A fitted model's guesses for known or invented materials (not calculations)

We ran ML-hybrid DFT (HSE06) on Nd<sub>8</sub>YRh<sub>7</sub>O<sub>24</sub> (No. 2) (remark: 4f levels left out) and found that its predicted band gap is 2.5 eV.